Cs2Ca2NpO6 (C2/m) by ML-r²SCAN → E(next same-spin CB) − E(lowest CB) 0.03 eV
MnSnGe2O6 (C2/c, no. 15) by ML-r2SCAN + spin-orbit coupling → valence-band spin-splitting coefficient α 0.0000 eV Å
TbAgSn (P63mc, no. 186) by ML-r²SCAN → Young's modulus 116 GPa
Mn2ZnC (C2/c, no. 15) by ML-r²SCAN → cohesive energy 3.94 eV atom⁻¹